Neural-network predictions (not calculations):

ML-r2SCAN+rVV10 gives the Ti-terminated Ti2SC(0001)/Zn(0001) interface (remark: this method failed a lab check) an effective work of adhesion min(W_sep, 2γ_metal) of 1.14 J m⁻². ML-r2SCAN+rVV10 gives the LaB6(111)/Ga(010) interface (remark: this method failed a lab check) an effective work of adhesion min(W_sep, 2γ_metal) of 1.36 J m⁻². ML-r2SCAN+rVV10 gives CoAl(110) on Ta-ended Ta2B(001) (CuAl2 structure) (remark: this method failed a lab check) an effective work of adhesion min(W_sep, 2γ_metal) of 4.76 J m⁻². ML-r2SCAN+rVV10 gives the BP(110)/Ba(110) interface (remark: this method failed a lab check) an effective work of adhesion min(W_sep, 2γ_metal) of 0.81 J m⁻². ML-r2SCAN+rVV10 gives Ir(001) on RhSi(110) (FeSi structure) (remark: this method failed a lab check) an effective work of adhesion min(W_sep, 2γ_metal) of 4.42 J m⁻². ML-r2SCAN+rVV10 predicts that TiN(001) on LiAlO2(100) (γ-LiAlO2 structure) (remark: this method failed a lab check) has an effective work of adhesion min(W_sep, 2γ_metal) of 0.72 J m⁻². ML-r2SCAN+rVV10 predicts that K(110) on SiO2(001) (α-cristobalite structure) (remark: this method failed a lab check) has an effective work of adhesion min(W_sep, 2γ_metal) of 0.305 J m⁻². ML-r2SCAN+rVV10 gives Ta(110) on KTaO3(110) (cubic perovskite structure) (remark: this method failed a lab check) an effective work of adhesion min(W_sep, 2γ_metal) of 2.00 J m⁻².